README: all listed values are machine-learned estimates of what the stated method would give and should not be cited as calculations or measurements. Some random noise has been added.

Based on ML-r2SCAN, the best-site segregation energy for an interstitial Fe atom at the HfGe/SiGe(001) interface (remark: an idealized interface) is estimated at about -2.29 eV.
For a system consisting of an extra Nb atom between lattice sites where Nb5Si3 meets Ge(001) (remark: an idealized interface), the ML-r2SCAN best-site segregation energy is about -3.1 eV.
The ML-r2SCAN value of the dopant segregation energy (positive if the dopant prefers the semiconductor interior to every interface site) for a single Cr interstitial at the Al/SiGe(001) interface (remark: an idealized interface) is -2.1 eV.
For the Cu_i defect sitting between the W5Si3 (W5Si3 type) film and the Si(111) surface (remark: an idealized interface), we find the ML-r2SCAN solute segregation energy (energy with the dopant at its preferred interface site less that with it in the semiconductor) to be -1.2 eV.
Method: ML-r2SCAN; property: best-site segregation energy (interface minus semiconductor interior); structure: Ni2Ga3 on Si(001) with substitutional Mg at the interface (remark: an idealized interface); value: about -2.3 eV.
ML-r2SCAN puts the segregation energy (energy change on moving the dopant from inside the semiconductor to its most stable interface site) for a single N interstitial at the buried interface of CuZn-covered Ge(111) (remark: an idealized interface) at -1.6 eV.
This section concerns the Zr_i defect at the interface of TiCu on Si(001) (remark: an idealized interface), whose energy of segregation (dopant at the optimal interface site minus dopant in the semiconductor) in ML-r2SCAN is -2.9 eV.
The ML-r2SCAN data give the interfacial dopant segregation energy for substitutional Sn at the Ge(111) face beneath a layer of Li (bcc) (remark: an idealized interface) as -0.5 eV.
Density functional theory with ML-r2SCAN puts the segregation energy (minimum dopant energy over interface sites minus its energy within the semiconductor) for one Ru atom in an interstitial position at the interface that Si(001) forms with Mo (remark: an idealized interface) at -2.0 eV.
Q: What is the ML-r2SCAN interface segregation energy (referenced to the dopant inside the semiconductor, negative if the best interface site attracts it) for Zn on the Si sublattice at an interface site in the CaGe/Si(001) stack (remark: an idealized interface)? A: -1.21 eV.
[ML-r2SCAN] The segregation energy (minimum dopant energy over interface sites minus its energy within the semiconductor) for a single Cu interstitial at the Mg/Si(001) interface (remark: an idealized interface) is -1.19 eV.
As for an interface between NiSi and SiGe(110) containing the Cu interstitial (remark: an idealized interface), the interface segregation energy (lowest-energy interface site minus semiconductor bulk site) with ML-r2SCAN comes out at about -1.8 eV.
For P substituting for Si at the interface that Si(001) forms with Er (hcp) (remark: an idealized interface), the ML-r2SCAN bulk-to-interface segregation energy is -1.67 eV.
Method: ML-r2SCAN; property: interface segregation energy (referenced to the dopant inside the semiconductor, negative if the best interface site attracts it); structure: one N atom in an interstitial position at an interface site in the W2B (relaxed from COD 1511333)/Ge(110) stack (remark: an idealized interface); value: -2.1 eV.
